Estimated by a model fitted to DFT

{"compound": "hexagonal GaN", "system": "yttrium–yttrium defect pair (YGa–YGa)", "method": "ML-estimated HSE06", "pair binding energy ((Y_Ga–Y_Ga) (q = 0) from Y_Ga (q = 0) + Y_Ga (q = 0), > 0 is attractive) [eV]": -0.11}
{"compound": "2H-AlN", "system": "iron–silicon defect pair (FeAl–SiAl)", "method": "ML-predicted HSE06", "pair binding energy (neutral pair from neutral constituents, > 0 is attractive) [eV]": 2.9}